Estimated by a model fitted to DFT

crystal	method	remark	work of separation [J/m²]
Os(0001)/NiSi2(111) (fluorite type) interface	estimated r2SCAN+rVV10	this method has passed no lab check, and failed one on pairs that react	4.16
LaMg2(111) [Fd-3m] on TaIr3(111) [Pm-3m]	estimated r2SCAN+rVV10	-	3.36
R3m InSe(0001) on P42/nmc HfO2(101)	estimated r2SCAN+rVV10	-	0.3
Pc Ag2ZnSiO4(010) on P42/mmc PtS(101)	estimated r2SCAN+rVV10	-	1.31